A fitted model's guesses for possibly hypothetical materials

Q: What does ML-r2SCAN+rVV10 give for P63/m Nb3Se4(11-20) on P63/mmc MoSe2(0001) (remark: this method failed a lab check)?
A: The work of separation is 0.30 J m-2.

Q: What does ML-r2SCAN+rVV10 give for TiPtGe(110) [F-43m] deposited on Zn2SnO4(010) [Imma] [spinel (110)] (remark: this method failed a lab check)?
A: The work of separation is 3.25 J m-2.

Task: estimate the ML-r2SCAN+rVV10 result for RuO2(100) [P42/mnm] deposited on MnF2(100) [P42/mnm] (remark: this method failed a lab check).
Answer: work of separation 1.99 J m-2

Q: What does ML-r2SCAN+rVV10 give for YSe(100) [Fm-3m] deposited on YOF(0001) [R-3m] (remark: this method failed a lab check)?
A: The work of separation is 0.48 J m-2.

Q: What does ML-r2SCAN+rVV10 give for R-3m Y2C(0001) on Fd-3m PrMg2(111) (remark: this method failed a lab check)?
A: The work of separation is 1.83 J m-2.

Q: What does ML-r2SCAN+rVV10 give for Sn(110) [I41/amd] deposited on K2PdCl6(111) [Fm-3m] (remark: this method failed a lab check)?
A: The work of separation is 0.76 J m-2.

Q: What does ML-r2SCAN+rVV10 give for Sb(0001) [R-3m] deposited on Pd3S(110) [Cmcm], coincidence cell 4 (remark: this method failed a lab check)?
A: The work of separation is 1.96 J m-2.

Task: estimate the ML-r2SCAN+rVV10 result for LaInO3(001) [Pnma] deposited on CuGaS2(110) [I-42d] (remark: this method failed a lab check).
Answer: work of separation 1.27 J m-2

Task: estimate the ML-r2SCAN+rVV10 result for Ba2PbO4(001) [I4/mmm] deposited on Al2O3(100) [C2/m] (remark: this method failed a lab check).
Answer: work of separation 1.01 J m-2

Q: What does ML-r2SCAN+rVV10 give for Xe(100) [Fm-3m] deposited on Ba2HfS4(001) [I4/mmm] (remark: this method failed a lab check)?
A: The work of separation is 0.18 J m-2.

Q: What does ML-r2SCAN+rVV10 give for P63mc AlN(11-20) on Ia-3 In2O3(100) (remark: this method failed a lab check)?
A: The work of separation is 1.91 J m-2.

Q: What does ML-r2SCAN+rVV10 give for P4/nmm LiOH(001) on Pbam Ca2SnO4(010) (remark: this method failed a lab check)?
A: The work of separation is 0.90 J m-2.

Task: estimate the ML-r2SCAN+rVV10 result for NiSi(011) [Pnma] deposited on YScO3(110) [Pnma] (remark: this method failed a lab check).
Answer: work of separation 1.97 J m-2

Task: estimate the ML-r2SCAN+rVV10 result for LaAlO3(11-20) [R-3c] deposited on ZnWO4(010) [P2/c] (remark: this method failed a lab check).
Answer: work of separation 1.18 J m-2

Task: estimate the ML-r2SCAN+rVV10 result for Ba2BiSbO6(10-11) [R-3] deposited on IrGe(101) [Pnma] (remark: this method failed a lab check).
Answer: work of separation 1.39 J m-2

Q: What does ML-r2SCAN+rVV10 give for MgGeO3(110) [C2/c] deposited on Ba3V2O8(0001) [R-3m] (remark: this method failed a lab check)?
A: The work of separation is 0.66 J m-2.

Q: What does ML-r2SCAN+rVV10 give for CaCN2(01-12) [R-3m] deposited on MgB2(0001) [P6/mmm] (remark: this method failed a lab check)?
A: The work of separation is 1.20 J m-2.

Q: What does ML-r2SCAN+rVV10 give for BaTiO3(010) [Amm2] deposited on NbN(10-10) [P-6m2] (remark: this method failed a lab check)?
A: The work of separation is 1.07 J m-2.

Task: estimate the ML-r2SCAN+rVV10 result for Ta2Te3(20-1) [C2/m] deposited on Y2SiO5(20-1) [C2/c] (remark: this method failed a lab check).
Answer: work of separation 0.37 J m-2

Q: What does ML-r2SCAN+rVV10 give for ScGe(010) [Cmcm] deposited on LaOCl(001) [P4/nmm] (remark: this method failed a lab check)?
A: The work of separation is 0.55 J m-2.

Q: What does ML-r2SCAN+rVV10 give for Pt(100) [Fm-3m] deposited on Ba2CaWO6(001) [I4/m] (remark: this method failed a lab check)?
A: The work of separation is 1.62 J m-2.

Task: estimate the ML-r2SCAN+rVV10 result for MoSe2(0001) [P63/mmc] deposited on CuInS2(103) [I-42d] (remark: this method failed a lab check).
Answer: work of separation 0.28 J m-2

Task: estimate the ML-r2SCAN+rVV10 result for Im-3m Li(100) on Pm-3m HfIr3(110), fit 4 (remark: this method failed a lab check).
Answer: work of separation 3.22 J m-2

Q: What does ML-r2SCAN+rVV10 give for ThSe(100) [Fm-3m] deposited on Bi2OS2(001) [P4/nmm] (remark: this method failed a lab check)?
A: The work of separation is 1.33 J m-2.

Task: estimate the ML-r2SCAN+rVV10 result for GeS(001) [Pnma] deposited on PbSe(110) [Fm-3m] (remark: this method failed a lab check).
Answer: work of separation 0.38 J m-2

Task: estimate the ML-r2SCAN+rVV10 result for ThSe(100) [Fm-3m] deposited on Na2O(110) [Fm-3m] (remark: this method failed a lab check).
Answer: work of separation 1.34 J m-2

Q: What does ML-r2SCAN+rVV10 give for Ta5N6(0001) [P63/mcm] deposited on GeTe(110) [Fm-3m] (remark: this method failed a lab check)?
A: The work of separation is 1.91 J m-2.

Q: What does ML-r2SCAN+rVV10 give for Li(100) [Im-3m] deposited on CuSe2(001) [Pnnm] (remark: this method failed a lab check)?
A: The work of separation is 3.11 J m-2.

Q: What does ML-r2SCAN+rVV10 give for P-6m2 WN(0001) on F-43m LaMnSb(110) (remark: this method failed a lab check)?
A: The work of separation is 3.57 J m-2.

Q: What does ML-r2SCAN+rVV10 give for Ta2GaC(0001) [P63/mmc] deposited on Sr2Ge(100) [Pnma] (remark: this method failed a lab check)?
A: The work of separation is 1.67 J m-2.

Task: estimate the ML-r2SCAN+rVV10 result for Pm-3m HoHg(111) on P4/mbm Mo3B2(201) (remark: this method failed a lab check).
Answer: work of separation 3.15 J m-2

Q: What does ML-r2SCAN+rVV10 give for Pt(100) [Fm-3m] deposited on FeGa3(001) [P42/mnm] (remark: this method failed a lab check)?
A: The work of separation is 4.42 J m-2.